Crystal & Space group & Method & Magnetization M [μB per atom] \\
\hline
Li8Ag31GeF40 & P1, No. 1 & ML-DFT (r2SCAN) & 0.001 \\